{"compound": "Zn (10-10)/single-layer MoSe2 junction", "method": "ML-r2SCAN+rVV10", "unrelaxed work of separation W_sep [J m⁻²]": 0.4}
{"compound": "Ru (0001)/single-layer PtTe2 junction", "method": "ML-r2SCAN+rVV10", "unrelaxed work of separation W_sep [J m⁻²]": 1.9}
{"compound": "Ti3C2Cl2/single-layer ZrS2 junction", "method": "ML-r2SCAN+rVV10", "unrelaxed work of separation W_sep [J m⁻²]": 0.2}
{"compound": "RuO2 (110)/single-layer SnSe2 junction", "method": "ML-r2SCAN+rVV10", "unrelaxed work of separation W_sep [J m⁻²]": 0.4}
{"compound": "monolayer PbI2 on Pt3Sn(111)", "method": "ML-r2SCAN+rVV10", "unrelaxed work of separation W_sep [J m⁻²]": 0.3}
{"compound": "monolayer TiS3 on NiSi2(111)", "method": "ML-r2SCAN+rVV10", "unrelaxed work of separation W_sep [J m⁻²]": 0.6}
{"compound": "Hf (0001)/single-layer ZrNCl junction", "method": "ML-r2SCAN+rVV10", "unrelaxed work of separation W_sep [J m⁻²]": 1.1}
{"compound": "monolayer α-In2Se3 (tetrahedral In down) on Pb(110)", "method": "ML-r2SCAN+rVV10", "unrelaxed work of separation W_sep [J m⁻²]": 0.3}
{"compound": "Sb (01-12)/single-layer HfS2 junction", "method": "ML-r2SCAN+rVV10", "unrelaxed work of separation W_sep [J m⁻²]": 0.3}
{"compound": "monolayer ZrS2 on Au(111)", "method": "ML-r2SCAN+rVV10", "unrelaxed work of separation W_sep [J m⁻²]": 0.6}
{"compound": "monolayer BiOI on VTe2", "method": "ML-r2SCAN+rVV10", "unrelaxed work of separation W_sep [J m⁻²]": 0.2}
{"compound": "monolayer phosphorene on Ru(0001)", "method": "ML-r2SCAN+rVV10", "unrelaxed work of separation W_sep [J m⁻²]": 3.8}
{"compound": "As (0001)/single-layer ZrSe2 junction", "method": "ML-r2SCAN+rVV10", "unrelaxed work of separation W_sep [J m⁻²]": 0.3}
{"compound": "monolayer WSe2 on ZrSiS", "method": "ML-r2SCAN+rVV10", "unrelaxed work of separation W_sep [J m⁻²]": 0.3}
{"compound": "monolayer WSe2 on Ru(11-20)", "method": "ML-r2SCAN+rVV10", "unrelaxed work of separation W_sep [J m⁻²]": 1.4}
{"compound": "Ir (100)/single-layer MoSi2N4 junction", "method": "ML-r2SCAN+rVV10", "unrelaxed work of separation W_sep [J m⁻²]": 0.5}